None of the values below was calculated or measured; each is a machine-learned estimate of what the named method would yield. Some random noise has been added.

For reference, the ML-HSE06 incremental interstitial binding energy for the complex formed when the O_i defect joins a cluster of one Si substituted next to a vacancy in germanium (remark: all defects neutral) is 2.57 eV.
For a system consisting of a pair of adjacent defects in SnO (P4/nmm) comprising vanadium at an interstitial site and the Na_i defect, the ML-HSE06 defect-pair binding energy (all species neutral, positive for attraction) is about -1.00 eV.
Applied to Sn substituting for Ge at the interface that Ge(111) forms with PtGe2 (CaCl2 type) (remark: an idealized interface), ML-r2SCAN gives the energy of segregation (dopant at the optimal interface site minus dopant in the semiconductor) as -0.8 eV.
For the interfacial work of separation (both surfaces relaxed, impurity retained by the one that binds it more strongly) of Sb(0001) bonded to C-ended W2C(110) (ζ-Fe2N structure) with Cr at a coverage of 0.62 ML in between (remark: not checked against measurements), ML-r2SCAN yields about 1.1 J/m².
Using ML-r2SCAN, we find that the segregation energy (minimum dopant energy over interface sites minus its energy within the semiconductor) for the Sn-on-Si substitution at the buried interface of V3Sn-covered Si(111) (remark: an idealized interface) is -0.5 eV.
Next is an overlayer of Ag(001) on Ti-ended Ti2SC(0001) (211 MAX structure) with 1.3e15 atoms/cm² of Si at the buried interface (remark: this method has passed no lab check, and failed one on pairs that react), where ML-r2SCAN+rVV10 puts the relaxed separation energy per unit area at about 1.93 J/m2.
Method: ML-HSE06; property: pair binding energy (energy of the isolated neutral defects minus that of the neutral pair); structure: the 1NN complex of the Ru interstitial with S substituting for As in GaAs; value: 0.03 eV.
